README: all listed values are machine-learned estimates of what the stated method would give and should not be cited as calculations or measurements. Some random noise has been added.

Q: What is the ML-estimated HSE06 binding energy (isolated defects minus complex) for neutral defects for a defect pair of a Mn interstitial and Ge-site Nb (Mn(i)–Nb(Ge)) in zincblende SiGe (ordered alloy)? A: 1.5 eV.
The entry for the complex formed by substitutional hydrogen and the sulfur interstitial in diamond-cubic germanium records the ML-estimated HSE06 pairing energy (neutral defects, > 0 is attractive) as 2.86 eV.
Density functional theory with ML-estimated HSE06 puts the binding energy of the complex for neutral defects (isolated defects minus complex) for the Au-Zn pair (Au_Si–Zn_i) in zinc-blende SiGe (compositionally ordered alloy) at 2.2 eV.
System: one Cl atom in an interstitial position held at a dopant-vacancy complex of composition Be4V in diamond-cubic Ge (Fd-3m); functional: ML-estimated HSE06; capture energy (drop in energy on adding one neutral interstitial to the neutral cluster): 5.3 eV.
The table lists the ML-estimated HSE06 Eb (isolated defects minus complex) for neutral pair from neutral constituents for the F interstitial adjacent to vanadium on a lattice site in diamond cubic silicon (#227) as 2.08 eV.
Evaluating the E_bind for neutral pair from neutral constituents (positive if bound) for a vacancy of Si next to interstitial W in zinc-blende SiGe (F-43m, an ordered alloy) with ML-estimated HSE06 gives about 2.45 eV.
Q: What is the ML-estimated HSE06 binding energy of the complex (neutral pair from neutral constituents, > 0 is attractive) for a B(Ge)-Co(Ge) pair in α-Ge? A: -0.2 eV.
Next is the complex formed by a Sc atom occupying a Ge lattice site and a Se atom occupying a Si lattice site in zinc-blende Si₀.₅Ge₀.₅ (compositionally ordered alloy), where ML-estimated HSE06 puts the E_bind (positive means attraction) for neutral pair from neutral constituents at 2.2 eV.
The entry for an interstitial Sc atom added to a single Bi4V defect in diamond cubic Si (Fd-3m) (remark: all defects neutral) records the ML-estimated HSE06 binding energy of the added interstitial as about 1.0 eV.
With ML-estimated HSE06, the binding energy of the complex for neutral defects (positive means attraction) for the beryllium-arsenic pair (Be_Ge–As_Si) in zinc-blende SiGe (F-43m, cubic, modeled as an ordered alloy) is 1.6 eV.
Here the pairing energy (positive if bound) for neutral defects for an Ag substitutional on Si adjacent to interstitial Ru (Ag_Si–Ru_i) in zinc-blende Si0.5Ge0.5 (alloy in an ordered configuration) is given by ML-estimated HSE06 as about 1.44 eV.
In the ML-estimated HSE06 description of a vacancy with two N and one Sn on neighbouring lattice sites in germanium (Ge) (remark: all defects neutral), the overall binding energy is about 3.93 eV.
Estimated interstitial trapping energy for an extra Nb atom between lattice sites held at a dopant-vacancy complex of composition Sb4V in diamond-cubic germanium (remark: all defects neutral) (ML-estimated HSE06): 1.4 eV.
According to ML-estimated HSE06, the pair binding energy (> 0 is attractive) for neutral pair from neutral constituents for a H–O defect pair (H_i–O_Ge) in zinc-blende SiGe (ordered mixed crystal) equals 2.5 eV.
Question: For the Ni_i–Zr_i complex in Ge, what is the binding energy E_b (energy released on pairing) for neutral defects in ML-estimated HSE06? Answer: 0.8 eV.
Within the ML-estimated HSE06 approximation, the complex binding energy (neutral defects, > 0 is attractive) for Au on Ge's site next to Ba on Ge's site in diamond-cubic Ge (Fd-3m) takes the value 1.1 eV.
Within ML-estimated HSE06, the Eb (neutral pair from neutral constituents, positive = bound) for Sn on Ge's site next to Ta on Ge's site in zinc-blende SiGe (F-43m, an ordered alloy) comes to about 0.4 eV.
